ML estimates for possibly hypothetical materials:

compound & space group & system & functional & remark & result \\
\hline
Mo$_{3}$Si contact on Ge (100) & - & - & ML-r2SCAN & - & interfacial energy σ 1.52 J m-2 \\
amorphous Sn50Zn33Nb17 oxide & - & - & ML-r2SCAN+rVV10 & a learned potential made the glass & energy of formation -1.94 eV atom⁻¹ \\
crystalline RhNb on amorphous ZrO2 & - & - & ML-r2SCAN & a learned potential made the glass & unrelaxed W$_{sep}$ 3.61 J m-2 \\
Rh (111) on top of Ti-terminated Ti$_{3}$SiC$_{2}$ (0001) & - & - & ML-r2SCAN+rVV10 & this method failed a lab check & ideal work of separation 6.13 J m-2 \\
Al3Sc(111) on SiO2(111) (α-cristobalite structure) & - & - & ML-r2SCAN+rVV10 & this method failed a lab check & ideal work of separation 0.79 J m-2 \\
LaBi3Te6 & P21/m & - & ML-DD-r2SCANH with spin-orbit coupling & - & predicted energy gap 0.80 eV \\
CsTl3Zn2B4O10 & P-1 & - & ML-r2SCAN & - & formation energy per atom -1.98 eV atom⁻¹ \\
NbNi3 on Si(110) & - & - & ML-r2SCAN with HSE06 band edges & this method failed a lab check & φ$_{Bn}$ 0.51 eV \\
MoN on InGaP2(001) & - & - & ML-r2SCAN & - & interfacial energy σ -2.26 J m-2 \\
PrBiSO2 & Cm & - & ML-r2SCAN, quasi-harmonic to first order & - & r2SCAN-calculated average linear thermal expansivity at T = 300 K 9.8 ppm/K \\
monolayer GeS on Mo(111) & - & - & ML-r2SCAN+rVV10 & - & unrelaxed work of adhesion 4.55 J m-2 \\
monoclinic Ba$_{3}$HgCo$_{2}$O$_{6}$ (barium mercury cobalt oxide) & C2 & T = 300 K & ML-r2SCAN+U & - & κ$_{lat}$ without phonon-isotope scattering 1.29 W/(m K) \\
orthorhombic Rb$_{2}$Al$_{2}$Pt$_{3}$O$_{10}$ (rubidium aluminum platinum oxide) & Fdd2 & - & ML-HSE06 & - & electronic part of the relative permittivity (ε$_{el}$) 3.95 \\
Ag$_{3}$Sb contact on GaP (100) & - & - & ML-r2SCAN & - & interfacial energy σ 0.76 J m-2 \\
Ga4SnS7 & Pmn21 & - & ML-r2SCAN & - & formation energy per atom -0.75 eV atom⁻¹ \\
monoclinic Rb$_{2}$LaScSe$_{4}$ (rubidium lanthanum scandium selenide) & P2/m & - & ML-HSE06 & - & electronic part of the relative permittivity (ε$_{el}$) 5.09 \\
triclinic Y-Ag-Pd-Pt compound Y$_{5}$Ag$_{5}$Pd$_{6}$Pt$_{4}$ & P$\bar{1}$ & - & ML-r2SCAN & - & modulus of rigidity 41.4 GPa \\
tetragonal Ba-Pt-Mg-Sn compound BaPtMgSn$_{2}$ & P4/nmm & neutral vacant Pt site, μ_Pt at the Pt-rich limit & ML-r2SCAN & - & E$_{form}$ 2.20 eV \\
V$_{2}$AlC contact on Si (100) & - & - & ML-r2SCAN & - & interfacial energy σ 0.80 J m-2 \\
Zr4CAs2N & P-3m1 & - & ML-r2SCAN+rVV10 & - & bulk modulus K 177 GPa \\
orthorhombic lead carbonate (PbCO$_{3}$) & Pnma & Gd incorporated on the Pb sublattice, in the growth limit that most favours this defect & ML-r2SCAN with HSE06 band edges & further charges may be stable & ΔH$_{f}$ (E$_{F}$ = E$_{VBM}$ + E$_{g}$/2) -0.17 eV \\
Ag2NiFeF7 & Imma & - & ML-r2SCAN+U & - & hole effective mass 11.4 m₀ \\
BaSbO3 & R-3 & - & ML-r2SCAN & - & predicted energy gap 1.02 eV \\
trigonal Ca$_{3}$Nd$_{2}$Se$_{4}$O$_{2}$ & P$\bar{3}$m1 & T = 300 K & ML-r2SCAN & - & κ$_{lat}$ without phonon-isotope scattering 3.6 W/(m K) \\